## tetragonal BiOCl(001) on top of tetragonal BaWO4(001)
ML-r2SCAN+rVV10 results
remark: this method failed a lab check
work of separation W_sep: 0.43 J/m2

## amorphous In66Sn23W11 oxide
ML-DFT (r2SCAN) results
remark: a learned potential made the glass
static dielectric constant: 16.5

## single-layer WSe2 supported on W(111)
ML-r2SCAN+rVV10 results
unrelaxed interfacial cleavage energy: 1.34 J/m2

## ordered SrHfTe1.5S1.5 (Pmc2_1)
ML-DFT (r2SCAN) results
static relative permittivity: 30.4

## non-crystalline Se73As18Ga9
an ML model of a learned potential results
specific mass: 4.31 g/cc

## SrSb2O6 (strontium metaantimonate) (P2_1/c), (0 1 0) face, from the bulk band edges
ML-hybrid DFT (HSE06) results
valence band maximum below the vacuum level: 8.24 eV

## non-crystalline HfO2-Al2O3-ZrO2 (14.3 mol% Al2O3 and 11.4 mol% ZrO2, balance HfO2)
ML-r2SCAN+rVV10 results
remark: a learned potential made the glass
formation energy: -3.62 eV atom⁻¹

## Si3Mo4W2S18 (P-1)
ML-DD-RSH-CAM with spin-orbit coupling results
predicted E_gap: 1.81 eV

## Ag3Ge2Si3As6 (P-1), (0 1 0) face
ML-r2SCAN+rVV10 results
valence band maximum below the vacuum level: 5.05 eV

## fcc Pt(100) deposited on hexagonal MoSe2(0001)
ML-r2SCAN+rVV10 with HSE06 band edges results
remark: this method failed a lab check
Φ_Bn: 0.77 eV

## P-6m2 NbN(10-11) on R3m InSe(0001)
ML-r2SCAN+rVV10 with HSE06 band edges results
remark: this method failed a lab check
Φ_Bn: 0.54 eV

## V2O8S (Immm), (0 0 1) face, from the bulk band edges
ML-DFT (r2SCAN) results
valence band maximum below the vacuum level: 8.37 eV

## MnFe4B2Sn (I4/mcm), neutral vacancy on the iron sublattice, Fe-rich growth conditions
ML-DFT (r2SCAN) results
energy of formation: 1.13 eV

## C15 YNi2(110) on top of antiperovskite K3AuO(110)
ML-r2SCAN+rVV10 results
remark: this method failed a lab check
work of separation W_sep: 1.74 J/m2

## GaAsSb (50% Sb)/In0.25Al0.0625Ga0.6875As interface, strained to InP (001)
ML-HSE06 + SOC results
remark: this method failed a lab check
E_c(In0.25Al0.0625Ga0.6875As) - E_c(GaAs0.5Sb0.5): -0.34 eV

## fcc Pt(110) on top of rhombohedral KHoS2(10-11)
ML-r2SCAN+rVV10 results
remark: this method failed a lab check
work of separation W_sep: 1.62 J/m2

## In3Rb2K6CsSb6 (I4_1md)
ML-r2SCAN+rVV10 results
predicted E_gap: 0.94 eV

## non-crystalline C61B28N11 (2.812 g/cc)
ML-DFT (r2SCAN) results
remark: a learned potential made the glass
static dielectric constant: 13.1

## Hf2ThO6 (P-31m), oxygen self-interstitial
ML-r2SCAN with HSE06 band edges results
remark: further charges may be stable
acceptor level (-/0) above E_v: 2.19 eV

## InMgLaAcO4 (R-3m)
ML-DFT (r2SCAN) results
free-carrier plasma frequency: 2.76 eV

## GaAs0.8125Sb0.1875/In0.5Al0.5P on Si0.63Ge0.37(110)
ML-HSE06 + SOC results
remark: this method failed a lab check
E_v(GaAs0.8125Sb0.1875) - E_v(In0.5Al0.5P): 1.09 eV

## Ca3Zr3CrN7 (Cmcm)
ML-DFT (r2SCAN) results
bulk elastic modulus: 168 GPa

## AgMoZr2 (P4/mmm)
ML-DFT (r2SCAN) results
formation energy: -0.08 eV atom⁻¹

## Mo(110)/caesium chloride-structured RuSi(110) interface
ML-r2SCAN+rVV10 results
remark: this method failed a lab check
work of separation W_sep: 4.64 J/m2